Estimated by a model fitted to DFT

Crystal; Functional; Ideal work of separation (W_sep) [J/m^2]
FeS₂ (100)/WO₃ (001); ML-r²SCAN+rVV10; 0.99